Estimates from a network trained on simulations for materials that may not exist

When tetragonal YSi₂(001) on a rhombohedral RbTmO₂(0001) substrate is calculated with ML-r²SCAN+rVV10 (remark: this method failed a lab check), the ideal work of separation is 0.3 J m⁻². We ran ML-r²SCAN+rVV10 on cubic LuS(100) on a tetragonal Ba₂CaWO₆(110) substrate (remark: this method failed a lab check) and found that its ideal work of separation is 1.6 J m⁻².